Estimated by a model fitted to DFT

Calculations on Co2Al9(101) on zinc germanium nitride (100) with estimated r²SCAN+rVV10 (remark: this method failed a lab check: work of separation) yield a work per unit area to separate the interface into two free surfaces of 2.71 J m-2.